Within ML-r2SCAN, ZrZnTa metallic glass (atomic ratio Zr:Zn:Ta = 47:29:24) (remark: a learned potential made the glass) is found to have a density of 8.99 g/cm³.

Within ML-r2SCAN+rVV10, a-Al21Si9.5La7.6O61.9 (remark: a learned potential made the glass) is found to have a density of 3.73 g/cm³.

Within ML-r2SCAN+rVV10, amorphous Te54Nb24Zr22 oxide (remark: a learned potential made the glass) is found to have a density of 5.17 g/cm³.

Within ML-r2SCAN+rVV10, a-SnGeSbTe (atomic ratio Sn:Ge:Sb:Te = 14:9:17:60) (remark: a learned potential made the glass) is found to have a density of 5.87 g/cm³.

Within ML-r2SCAN, amorphous Ni34Ta48La14P4 (remark: a learned potential made the glass) is found to have a density of 11.91 g/cm³.

amorphous Hf93Zr7 oxynitride with 50% N was studied in ML-r2SCAN+rVV10 (remark: a learned potential made the glass), where its density equals 9.82 g/cm³.

Within ML-r2SCAN+rVV10, a-Ta14Hf11.5Zr5.6O69 (remark: a learned potential made the glass) is found to have a density of 8.00 g/cm³.

a-Ta22.7Sr10.2O67.1 was studied in ML-r2SCAN+rVV10 (remark: a learned potential made the glass), where its density equals 6.91 g/cm³.

a-SiSbTeS (atomic ratio Si:Sb:Te:S = 45:44:4:7) was studied in ML-r2SCAN+rVV10 (remark: a learned potential made the glass), where its density equals 4.49 g/cm³.

amorphous Sc58Ge42 oxide was studied in ML-r2SCAN+rVV10 (remark: a learned potential made the glass), where its density equals 4.13 g/cm³.

a-AlSe (atomic ratio Al:Se = 19:81) was studied in ML-r2SCAN+rVV10 (remark: a learned potential made the glass), where its density equals 4.03 g/cm³.

a-La26Zr7.5Ge4.1O62.3 was studied in ML-r2SCAN+rVV10 (remark: a learned potential made the glass), where its density equals 5.95 g/cm³.

Within ML-r2SCAN+rVV10, a-Zr21.7Ge11.7O66.7 (remark: a learned potential made the glass) is found to have a density of 5.06 g/cm³.

Within ML-r2SCAN+rVV10, amorphous Si71Y12Al10Mg7 oxynitride with 34% N (remark: a learned potential made the glass) is found to have a density of 3.10 g/cm³.

a-Zr29.4La4.8O65.9 was studied in ML-r2SCAN+rVV10 (remark: a learned potential made the glass), where its density equals 5.63 g/cm³.

FeHfP metallic glass (atomic ratio Fe:Hf:P = 82:3:15) was studied in ML-r2SCAN (remark: a learned potential made the glass), where its density equals 7.60 g/cm³.